Estimates, from a fitted model

Columns: ML-estimated formation enthalpy [eV/atom]; ML-estimated rigidity modulus [GPa]; ML-estimated incompressibility [GPa]
Co0.1Cr0.9PdP: -0.52, 55, 140
AgAsBr6: -0.38, 6.7, 14
Hf6Na2O13: -3.57, 82, 160
As2Sr3: -1.24, 20.4, 39
PtBr4: -0.36, 8.5, 16
IKTe4: -0.41, 7.5, 16
CaP2: -0.87, 33.0, 50
Mg2N3Sb: -0.56, 64, 120
PRh: -0.71, 85, 190
tetragonal Ti0.97Zr0.03As0.95 (space group I4_1md, tetragonal): -1.01, 72, 120
AlCl2Dy2H3O5: -2.64, 37.3, 71
NdO14V5: -2.59, 26.8, 69
Bi2O4Zn: -1.36, 28.2, 57
In2Se5: -0.43, 13.0, 23
Ba0.1Eu0.9O: -3.13, 52, 100
Bi3Cs2H11: 0.00, 7.1, 11